# Learned estimates of DFT results

compound & space group & case & method & remark & acceptor level (0/-1) above E$_v$ [eV] \\
\hline
SnCdF$_6$ & R$\bar{3}$, rhombohedral & Te dopant on a F site (Te$_\text{F}$) & ML-hybrid DFT (HSE06) & further charges may be stable & 4.98 \\
GeSe$_2$O$_6$ & Pa$\bar{3}$, cubic & S dopant on an O site (S$_\text{O}$) & ML-hybrid DFT (HSE06) & further charges may be stable & 4.89 \\
Na$_2$GeTe$_2$Se & Cmc2$_1$, orthorhombic & vacant Na site (Va$_\text{Na}$) & ML-hybrid DFT (HSE06) & further charges may be stable & 0.39 \\
Sr2CaO3 & P-3m1 & C on O's site & ML-hybrid DFT (HSE06) & further charges may be stable & 3.34 \\
SrSi$_6$N$_8$ & Imm2, orthorhombic & interstitial N (N$_\text{i}$) & ML-DD-RSH-CAM & further charges may be stable & 2.98 \\
Cu$_2$SrO$_2$ & I4$_1$/amd, tetragonal & H in an interstitial position (H$_\text{i}$) & ML-DD-RSH-CAM & further charges may be stable & 2.91 \\
CeCaP$_2$ & I4$_1$/amd, tetragonal & In dopant on a Ca site (In$_\text{Ca}$) & ML-hybrid DFT (HSE06) & further charges may be stable & 1.06 \\
Cl$_3$SbSe$_3$ & Pnma, orthorhombic & Co dopant on a Sb site (Co$_\text{Sb}$) & ML-hybrid DFT (HSE06) & further charges may be stable & 0.57 \\
Ba$_3$B$_3$As$_5$ & R$\bar{3}$c, rhombohedral & vacant Ba site (Va$_\text{Ba}$) & ML-r2SCAN+rVV10 with HSE06 band edges & further charges may be stable & 0.22 \\
tungstia & C2, monoclinic & vacant O site (Va$_\text{O}$) & ML-hybrid DFT (HSE06) & further charges may be stable & 3.00 \\
SnBeRb$_2$Se$_4$ & I$\bar{4}$, tetragonal & antisite Rb on the Sn sublattice (Rb$_\text{Sn}$) & ML-hybrid DFT (HSE06) & further charges may be stable & 1.01 \\
Ga2Se3 & Cc & Se on Ga's site & ML-DD-RSH-CAM & further charges may be stable & 0.81 \\
Al2O3 & R-3c & Mn on Al's site & ML-r2SCAN with HSE06 band edges & further charges may be stable & 4.26 \\
Sn$_2$BeMgAs$_4$ & I$\bar{4}$, tetragonal & Mn dopant on a Sn site (Mn$_\text{Sn}$) & ML-hybrid DFT (HSE06) & further charges may be stable & 0.23 \\
Sb4TeS5 & Pmc21 & Sb on S's site & ML-r2SCAN+rVV10 with HSE06 band edges & further charges may be stable & 0.52 \\
SrSiS$_3$ & Pnma, orthorhombic & antisite Si on the S sublattice (Si$_\text{S}$) & ML-r2SCAN+rVV10 with HSE06 band edges & further charges may be stable & 2.24 \\
Mg2ZnO3 & Cmc21 & Mn on Zn's site & ML-hybrid DFT (HSE06) & further charges may be stable & 4.60 \\
silicon(IV) sulfide & P2$_1$/c, monoclinic & Mn dopant on a Si site (Mn$_\text{Si}$) & ML-r2SCAN with HSE06 band edges & further charges may be stable & 1.78 \\
YLa$_3$O$_6$ & Ia$\bar{3}$, cubic & Mg dopant on an Y site (Mg$_\text{Y}$) & ML-r2SCAN with HSE06 band edges & further charges may be stable & 1.00 \\
BaSi$_7$N$_{10}$ & Pc, monoclinic & S dopant on a N site (S$_\text{N}$) & ML-hybrid DFT (HSE06) & further charges may be stable & 4.28 \\
Zn2GeSiN4 & I-4 & K on Zn's site & ML-r2SCAN with HSE06 band edges & further charges may be stable & 1.48 \\
GeS2 & P42/nmc & Cl on S's site & ML-hybrid DFT (HSE06) & further charges may be stable & 1.59 \\
BO2 & P-421c & N on O's site & ML-hybrid DFT (HSE06) & further charges may be stable & 3.40 \\
GaY$_3$S$_6$ & R3, rhombohedral & vacant Ga site (Va$_\text{Ga}$) & ML-r2SCAN+rVV10 with HSE06 band edges & further charges may be stable & 0.90 \\